Rough figures, taken from calculations and perturbed at random

| Compound | Case | Functional | Remark | Result |
|---|---|---|---|---|
| Ge | 0 state of Ru on interstitial sites, diamond-cubic, unpaired electrons: 2 | approximate r2SCAN | - | diffusion barrier (in all three dimensions) 0.41 eV |
| InP | +3 state of B_int, zinc-blende | approximate HSE06 | The lowest form's or the saddle's largest moves, in the smaller cell and then in HSE06, add up to over 0.8 Å, so HSE06's value is less sure | long-range migration barrier (in all three dimensions) 1.71 eV |